Neural-network predictions (not first-principles results)

crystal & space group & theory & ε″(633 nm) \\
\hline
LaCoCuSn2 & I-4m2 & ML-r²SCAN & 16.3 \\
NbRu3Ta4 & No. 47 & ML-r²SCAN & 33.6 \\
Pt5Ni2Fe6Al15Sc18 & No. 164 & ML-r²SCAN & 19.7 \\
PdNiCo3Th7La4 & No. 124 & ML-r²SCAN & 25.2 \\
Y3Mo13 & Amm2 & ML-r²SCAN & 31.1 \\
YHfNi4Al2 & P-6m2 & ML-r²SCAN & 13.5 \\
GaZnPtYb & No. 62 & ML-r²SCAN & 14.4 \\
AlCuPd6 & P4/mmm & ML-r²SCAN & 18.3 \\
CuNiGeAu2 & No. 127 & ML-r²SCAN & 21.6 \\
Ni3Ga2In6Cr9Se8 & No. 71 & ML-r²SCAN & 14.2 \\
Ta2LaO4 & No. 63 & ML-r²SCAN & 7.9 \\
Sn3Ca2 & No. 71 & ML-r²SCAN & 16.1 \\